Properties predicted by machine learning for known or invented materials (not simulated directly).

ML-DFT-HSE06 predicts that MgGaS₂Cl (R3m) has an estimated VBM–CBM gap of 2.87 eV. ML-DFT-r2SCAN gives Ba₃CaH₂O₃ (P4/mmm) a ΔHf of -2.10 eV atom⁻¹. ML-r2SCAN+rVV10 gives an Y₉In₃As₄O₂₄(001) slab (P1̄) an IP of 5.60 eV. ML-DFT-r2SCAN gives IrRu on amorphous Al2O3 (remark: a learned potential made the glass; this method failed a lab check) a metal gate effective work function of 4.66 eV. ML-DFT-r2SCAN predicts that Fe₂TaV₃O₁₃ (C2/m) has a ΔHf of -2.38 eV atom⁻¹. an ML model of a dielectric-dependent hybrid + SOC predicts that a Ca₀.₅Pb₀.₅Zr₀.₅Ge₀.₅O₃/NaTaO₃ heterostructure on a (001) SrTiO₃ substrate (remark: this method failed a lab check) has a VBO (Ca₀.₅Pb₀.₅Zr₀.₅Ge₀.₅O₃ relative to NaTaO₃) of 1.34 eV. ML-r2SCAN+rVV10 gives Cs3RbCu2P2 (Pm) a CBM effective mass of 0.43 mₑ. ML-r2SCAN+rVV10 predicts that CsF(110) [Fm3̄m] deposited on Y₃TaO₇(100) [C222₁] (remark: this method failed a lab check) has a W_sep of 1.23 J/m2. ML-r2SCAN+rVV10 gives a neutral boron vacancy in BTe₃ (P2₁/m) (boron chemical potential at its upper limit) an E_f of 0.59 eV. ML-DFT-r2SCAN predicts that SrRuO4 (P2/c) has a CBM effective mass of 7.7 mₑ. ML-r2SCAN with HSE06 band edges predicts that Ge on O's site in RaNb2O6 (P21/c) (in the growth that favours it most) (remark: further charges may be stable) has a defect formation energy at mid-gap of 0.40 eV. ML-DFT-PBEsol gives Fe₂CoB (Cmcm) a ΔHf of -0.23 eV atom⁻¹. ML-DFT-r2SCAN gives Mn2P4O13 (C2221) a hole eff. mass of 6.5 mₑ. ML-DFT-r2SCAN predicts that a Sc₃CS₂(131) slab (C2/m) has a work function φ of 2.93 eV. ML-r2SCANh predicts that ordered CaCe₂ZnMo₀.₅W₁.₅O₁₂ (Cm) has an ε_inf of 4.93. ML-DFT-r2SCAN predicts that Rb2TiP2O8 (P-1) has an estimated VBM–CBM gap of 3.45 eV. ML-r2SCAN+rVV10 gives the Ag(100)/ML SnSe contact an unrelaxed W_sep of 0.89 J/m2. ML-DFT-r2SCAN predicts that crystalline Ti3AlN4 on amorphous HfSiO4 (remark: a learned potential made the glass; this method failed a lab check) has a metal gate effective work function of 3.85 eV. ML-r2SCAN+rVV10 predicts that a ScSe₂S(301̄) slab (P2₁/m) has a work function φ of 5.49 eV. ML-r2SCAN with HSE06 band edges gives LaCu₂ deposited on 3C-SiC(100) (remark: this method failed a lab check) an electron Schottky barrier of 0.50 eV. ML-DFT-r2SCAN predicts that amorphous Co91Ta9 (remark: a learned potential made the glass; the modulus is about 15% above a fully relaxed glass's) has an elastic modulus of 166 GPa. ML-DFT-r2SCAN predicts that Sr₂Ho₆In₄Ni₁₂Pt₃ (Cmm2) has a plasma frequency of 2.59 eV. ML-DFT-r2SCAN gives a neutral copper vacancy in Cu₁₉Se₂₄ (P2₁/m) (copper chemical potential at its upper limit) an E_f of 0.63 eV. ML-DFT-r2SCAN predicts that LaRh₄Ge₂ (P4₂/mnm) (remark: without LO-TO splitting) has a highest Γ-point phonon frequency of 245 cm-1. ML-r2SCAN+rVV10 predicts that Cd(0001) [P6₃/mmc] deposited on RbGeI₃(100) [Pm3̄m] (remark: this method failed a lab check) has a W_sep of 0.36 J/m2. ML-DFT-PBEsol gives CaTaBO₅ (C2/c) an estimated VBM–CBM gap of 3.57 eV. ML-r2SCAN+rVV10 gives amorphous Ge40As28Si11Te21 (remark: a learned potential made the glass) an elastic modulus of 43.0 GPa. an ML model of the study of a defect (r2SCAN+rVV10, against HSE06's band edges) gives the sodium interstitial in PrTeI (Pmmn) (remark: further charges may be stable) an energy of formation of the defect with the Fermi energy at the gap centre, in the growth limit that favours it of -0.61 eV. ML-HSE06 + SOC gives an AlAs₁₋ₓPₓ (x = 0.3125)/InₓAl₁₋ₓP (x = 0.125) heterostructure on a (001) GaAs₀.₈₇₅P₀.₁₂₅ substrate (remark: this method failed a lab check) a CBO (In₀.₁₂₅Al₀.₈₇₅P relative to AlAs₀.₆₈₇₅P₀.₃₁₂₅) of -0.17 eV. ML-DFT-HSE06 predicts that Cs₂Pb₃S₄ (Fmmm) has an ε_inf of 5.67. ML-DFT-r2SCAN predicts that the Ti_W–W_Ti double antisite in TiW (Pmma) (charge: 0) has a formation energy of a pair of neighbouring anti-site defects of -0.04 eV. ML-r2SCAN+rVV10 with HSE06 band edges gives R-3m RbTmO2(0001) on Pmc21 InGaN2(100) [wurtzite (11-20)] (remark: 4f levels left out) a VBO (RbTmO₂ relative to InGaN₂) of 0.94 eV.